Estimated by a model fitted to DFT

Calculations on Sc on Ga's site next to interstitial Ni in wurtzite GaN with surrogate HSE06 (remark: shallow levels aren't counted) yield an energy of the +2/+1 transition above the valence band top of 0.84 eV.
With surrogate HSE06, we obtain for La substituting for Ga next to a Ga_i interstitial in ZB GaAs a binding energy (positive if they attract) (between neutral defects) of 0.29 eV.
Calculations on an extra Cu atom between lattice sites as a nearest neighbour of Zr substituting for Ga in beta-Ga2O3 (C2/m) with surrogate HSE06 (remark: shallow levels aren't counted) yield a +3/+2 ionization level above the VBM of 1.46 eV.
Calculations on the nearest-neighbour configuration of Sr substituting for Zr and the Re-on-Zr substitution in m-ZrO2 with ML-HSE06 (remark: shallow levels aren't counted) yield a transition level above valence band (0/-1) of 3.2 eV.
Calculations on the O_N-Zr_Al complex in wurtzite AlN with surrogate HSE06 (remark: shallow levels aren't counted) yield a CBM-referenced depth of ε(0/-1) of 0.77 eV.
Calculations on Sn migration by the interstitial mechanism in CdTe (F-43m) (zinc-blende, charge 0) with ML-estimated r2SCAN yield a migration barrier of 0.62 eV.
With ML-HSE06, we obtain for the Mn_B-F_i pair in cubic BN a pair binding energy at total charge 0 of 2.16 eV.
With estimated HSE06, we obtain for substitutional Al on the Zr sublattice next to P replacing an O atom in HfZrO4 (Pc) (an ordered alloy) an energy lowering upon pairing, Al_Zr(-1) + P_O(+7) → Al_Zr–P_O(+6) of 3.35 eV.
Calculations on the +4 state of Sn in interstitial configuration in AlAs (zinc-blende) with estimated HSE06 yield a hopping barrier for long-range diffusion of 2.24 eV.
Calculations on a single H atom replacing Si immediately neighbouring a single Fe interstitial in diamond cubic Si with ML-estimated HSE06 yield a E_B (neutral) of 1.93 eV.
Calculations on one Ni atom in an interstitial position as a nearest neighbour of Al at a site normally held by Hf in polar orthorhombic HfO2 with surrogate HSE06 (remark: shallow levels aren't counted) yield a location of ε(-1/-3) above the valence band edge of 5.63 eV.
With ML-HSE06, we obtain for the Cr_i-Li_i complex in β-Si3N4 an energy gain upon Cr_i(+2) + Li_i(+1) → Cr_i–Li_i(+3) of -0.97 eV.
Calculations on a manganese interstitial beside boron substituting for carbon in C (Fd-3m) with estimated HSE06 (remark: shallow levels aren't counted) yield a location of ε(0/-1) above the valence band edge of 5.12 eV.
Calculations on the Hf_Y-N_i pair in cubic Y2O3 (Ia-3) with ML-estimated HSE06 yield a binding energy (positive if they attract) (Fermi level at the conduction band's bottom) of 0.65 eV.
Calculations on the -2 state of Ti_Zn bound to a nearest-neighbour Zn vacancy in ZnTe (zinc-blende) with ML-estimated r2SCAN yield a diffusion barrier of 1.46 eV.
With estimated HSE06, we obtain for a nearest-neighbor pair of an oxygen interstitial and an extra, interstitial carbon atom in sapphire (Al2O3) a binding energy (positive if they attract) (C_i(+1) + O_i(0) → C_i–O_i(+1)) of 1.47 eV.
With ML-r2SCAN, we obtain for Ta hopping via vacancies in Au (Fm-3m) (fcc, on Au's site, paired with a vacancy of Au) a diffusion barrier of 1.09 eV.
Calculations on Al on Ge's site next to Se on O's site in rutile GeO2 with ML-HSE06 yield a binding energy for E_F pinned at the valence band's top of 2.2 eV.
With ML-estimated HSE06, we obtain for one Al atom in place of a host Zn atom as a nearest neighbour of Mn on the Zn sublattice in wurtzite ZnO (P63mc) (remark: shallow levels aren't counted) a +2/+1 thermodynamic level (from VBM) of 0.44 eV.
Calculations on C(O) diffusing via V(O) in the +2 charge state in MgO (Fm-3m) (rock-salt) with estimated r2SCAN yield a hopping barrier for long-range diffusion of 2.5 eV.
Calculations on a complex of copper on the carbon site and a F_i interstitial in 4H-SiC with ML-estimated HSE06 yield a binding energy for E_F pinned at the valence band's top of 1.49 eV.
Calculations on N substituting for Ge beside F in place of one Ge atom in Ge-I with surrogate HSE06 (remark: shallow levels aren't counted) yield a +1/0 ionization level above the VBM of 0.53 eV.
Calculations on Zr migration by the interstitial mechanism in La2O3 (P-3m1) (hexagonal, charge +2) with ML-predicted HSE06 yield a migration barrier of 1.44 eV.
Calculations on the La-on-In substitution and Al substituting for In side by side in bixbyite In2O3 with ML-predicted HSE06 (remark: shallow levels aren't counted) yield a +1/0 level, VBM-referenced of 0.63 eV.